Estimates, from a fitted model

For each compound: ML-estimated enthalpy of formation from the elements [eV/atom]; ML-estimated atomic volume [Å³]
ThBr₃O₈: -0.8, 16.5
RbThCl₅: -2.5, 30
K₄NpO₅: -2.4, 17.9
USiS₄: -1.3, 23
ThSn₂O₆: -2.7, 13.5
Li₆Y₂UBi₅: -0.71, 24
Li₂S₇U₂: -1.5, 21
PuI4: -1.2, 40
U2In: -0.08, 24
Na₂Th₃Bi₂Te₁₀: -1.0, 34
Y2UIrO8: -3.1, 12.6
Np₂Se₃ [#164]: -1.7, 25
Ga₄U: -0.35, 19.2
ThPt₃: -1.1, 18.4
NiO₄U: -2.6, 12.1
Ac₂Bi₂Br₆O₂₁: -0.76, 15.9
LaPaSe₄: -1.8, 26
ThAl₃: -0.42, 21
Th₃S₅: -2.3, 23
Pu₃Ti: -0.17, 22
RaI2 [Fm-3m]: -2.1, 44
UOF₂: -3.9, 13.7